Estimated by a model fitted to DFT

Within ML-estimated HSE06, the vacancy–cobalt complex (V(Si)–Co(i)) in 4H-silicon carbide is found to have a binding energy (positive if they attract) (between neutral defects) of 4.65 eV.
The carbon–lithium complex (C(O)–Li(i)) in alpha-aluminum oxide was studied in surrogate HSE06, where its binding energy (positive if they attract) (C_O(+3) + Li_i(+1) → C_O–Li_i(+4)) equals -0.82 eV.